Rh3Al4 [I4/mmm] by ML-r2SCAN meta-GGA -> shear modulus of elasticity 96 GPa
Sc3CrSb2 [Pnma] by ML-r2SCAN meta-GGA -> shear modulus of elasticity 42.3 GPa
Sc3AlTe6 [Cmc21] by ML-r2SCAN+rVV10 -> shear modulus of elasticity 22.0 GPa
LaGeS3 [P-31m] by ML-r2SCAN+rVV10 -> shear modulus of elasticity 14.1 GPa